Crystal  Symmetry  Method  C33 [GPa]
hexagonal Zr3NiRhOAl3  P-6  ML-r²SCAN  210
rhombohedral Sc3Mg3In2  R3m  ML-r²SCAN  131
Ba12Ag2N4O3F7  P3m1  ML-r²SCAN  82
orthorhombic CuSr2IrO5  Immm  ML-r²SCAN  237
rhombohedral InGa4Cu16Au3  R-3  ML-r²SCAN  218
monoclinic CaLa3Ti5Nb9Al3O40  Cc  ML-PBEsol+U  262
orthorhombic HfEu2ZnC  Cmcm  ML-r²SCAN  115
hexagonal LaLu2Al6Rh8  P-6m2  ML-r²SCAN  228
triclinic Ta5Ga12Cu12MoW  P1  ML-r²SCAN  256
tetragonal Sc4NiPt  I422  ML-r²SCAN  128
rhombohedral Ba2Al8Sn4Pd3Pt  R3  ML-r²SCAN  121
monoclinic Ca2SiS8O28  P21/c  ML-r²SCAN  49
rhombohedral TiNiPdZn  R3m  ML-r²SCAN  275
Zr8Pd3In  P4/mmm  ML-r²SCAN  144
rhombohedral Tm9Zr3Sn2Bi4B6  R-3m  ML-r²SCAN  141
orthorhombic ZnGe2Au2  Immm  ML-r²SCAN  128
Au6CuZn2  I4/mcm  ML-r²SCAN  165
orthorhombic ordered Si0.75Ge0.25Se  Pmm2  ML-r²SCAN+rVV10  56
monoclinic Y6PAs5  C2/m  ML-r²SCAN+rVV10  148
Ca2AgSi3  Fddd  ML-r²SCAN  161
hexagonal Sc3NiAg2Al3  P-62m  ML-r²SCAN  114
rhombohedral Ca2Mg2Ga15  R-3m  ML-r²SCAN  87
orthorhombic Li3ErMn2Cr3O11  Pbam  ML-r²SCAN+U  314
tetragonal Ta6NbRu  I4/mmm  ML-r²SCAN  314